CaNdNiO4 (space group I4mm, #107)
functional: ML-DFT-r2SCAN
ε2^inter(5 eV): 0.89

BeMo4 (space group I4/m, #87)
functional: ML-DFT-r2SCAN
ε2^inter(5 eV): 16.7

YGa2Pt (space group P4/nmm, #129)
functional: ML-DFT-r2SCAN
ε2^inter(5 eV): 7.78

BaPt2Au3 (space group P6/mmm, #191)
functional: ML-DFT-r2SCAN
ε2^inter(5 eV): 5.19

Sr2Cu5P6Pd5 (space group P4mm)
functional: ML-DFT-r2SCAN
ε2^inter(5 eV): 7.06

MoAlSi (space group Pm-3m, #221)
functional: ML-DFT-r2SCAN
ε2^inter(5 eV): 16.5

Ta3AsBe4 (space group Pmmm)
functional: ML-DFT-r2SCAN
ε2^inter(5 eV): 10.6

Hf3Ti3Mn2Zn2Ni2Pt2 (space group R3m, #160)
functional: ML-DFT-r2SCAN
ε2^inter(5 eV): 10.2